Output of a DFT surrogate for possibly hypothetical materials (not calculations).

Calculations on Ca4NiGePt4 [C2/m] with ML-r2SCAN yield an estimated energy band gap of 0.00 eV.
Calculations on monoclinic SbAs3Se6 [P2_1/m] with ML-r²SCAN+rVV10 yield an electron effective mass m* of 0.273 m_0.
With an ML model of a dielectric-dependent hybrid with spin–orbit coupling, we obtain for the β-Al1.25In0.25Ga0.5O3–β-ScInO3 heterointerface (substrate: β-Ga2O3(−201)) (remark: this method failed a lab check) a conduction-band edge of β-ScInO3 above that of β-Al1.25In0.25Ga0.5O3 of -0.25 eV.
Calculations on RhMo on amorphous Al2O3 with ML-r2SCAN (remark: a learned potential made the glass) yield an unrelaxed interfacial separation energy per unit area of 1.93 J m⁻².